Predictions of a model fitted to DFT for materials that may not exist (not calculations):

With ML-r²SCAN with HSE06's shift, we obtain for a-As–P–Te–Se (28 at.% As, 16 at.% P, 35 at.% Te and 21 at.% Se) (remark: a learned potential made the glass; this method failed a lab check) an estimated Tauc gap of 0.9 eV.
Calculations on two-layer Na₂Pt(OH)₆ with ML-r²SCAN+rVV10 (remark: this method failed a lab check) yield an ideal work of separation of 0.62 J m-2.
With ML-r²SCAN+U, we obtain for Cs1 F10 Pu2 Rb1 in Pc an estimated Eg of 2.2 eV.
Calculations on the (111) surface of LaMg3As3 in Pnma (from the bulk band edges) with ML-DFT-HSE06 yield an IP of 4.1 eV.
Calculations on the P_Ir + Ir_P antisite pair in Ir1 O5 P2 in Cm (charge: 0) with ML-DFT-r2SCAN yield a formation energy of a close antisite pair of 4.2 eV.
Calculations on As1 Li2 Rh1(331) in F4̄3m with ML-DFT-r2SCAN yield a surface energy per unit area of 0.8 J m-2.
With ML-DFT-r2SCAN, we obtain for Am1 K1 O8 S2 in P1̄ (remark: without LO-TO splitting) a highest optical phonon frequency at Γ of 1223 1/cm.
With ML-DFT-r2SCAN, we obtain for C1 Pt1 in Fm3̄m a mean linear CTE at 300 K of 8 ppm/°C.
Calculations on F10 V3 in Pmma with ML-r²SCAN+U yield an intraband plasma frequency of 1.0 eV.
With ML-r²SCAN+rVV10 with HSE06 band edges, we obtain for the Na₂O(111)–Pt₃Sn(111) interface an electron injection barrier of 2.3 eV.
Calculations on Fr1 Na2 Nb1 S4(110) in I4̄2m with ML-DFT-r2SCAN yield an IP of 5.1 eV.
Calculations on a-Sr₀.₈Al₀.₂O₁.₁ deposited on SiGe with ML-r²SCAN with hybrid band edges (remark: a learned potential made the glass; this method failed a lab check) yield a conduction-band offset ΔEc (Sr₀.₈Al₀.₂O₁.₁ relative to SiGe) of 1.6 eV.
With ML-DFT-r2SCAN, we obtain for Mn14FeNi7Ir7 in I4/mmm a formation energy from the elements of -0.3 eV atom⁻¹.
Calculations on Ce7 Ga1 in Fm3̄m with ML-DFT-r2SCAN yield an estimated Eg of 0.0 eV.
Calculations on a t-HfO₂(001)/orthorhombic ZnGeN₂(010) stack with ML-r²SCAN+rVV10 with HSE06 band edges yield a VBO (HfO₂ relative to ZnGeN₂) of -1.7 eV.
With ML-r²SCAN+rVV10 with HSE06 band edges, we obtain for the BaSO₄(100)–Sn(100) interface an electron injection barrier of 3.2 eV.
Calculations on Ag1 Br6 Cu1 in P1̄ with ML-r²SCAN+rVV10 yield an effective mass of a hole (m*h) of 1.6 m_0.
Calculations on two-layer ScAgSn₂Te₆ with ML-r²SCAN+rVV10 (remark: this method failed a lab check) yield an ideal work of separation of 0.32 J m-2.
Calculations on the Mg₀.₆₈₇₅Hg₀.₃₁₂₅Se/Ga₀.₈₁₂₅Al₀.₁₈₇₅As heterojunction, pseudomorphic on GaAs(001) with ML-HSE06 + SOC (remark: this method failed a lab check) yield a CBO (Al₀.₁₈₇₅Ga₀.₈₁₂₅As relative to Hg₀.₃₁₂₅Mg₀.₆₈₇₅Se) of 0.5 eV.
Calculations on HfC on c-BN(110) with ML-r²SCAN with HSE06 band edges (remark: this method failed a lab check) yield an electron injection barrier of 3.2 eV.
Calculations on Ba2 Gd1 O7 Th2 in P1̄ with ML-DFT-HSE06 (remark: without LO-TO splitting) yield a highest optical phonon frequency at Γ of 602 1/cm.
With ML-DFT-r2SCAN, we obtain for Ba3 O5 Zr1 in C2 an incompressibility of 85 GPa.
With ML-r²SCAN+U, we obtain for Ge3 Mn1 O9 in P1̄ an estimated Eg of 1.3 eV.
With ML-r²SCAN+rVV10, we obtain for the SrO-terminated SrTiO₃(001)–Al₃Sc(111) interface (remark: this method failed a lab check) a work of separation W_sep of 1.0 J m-2.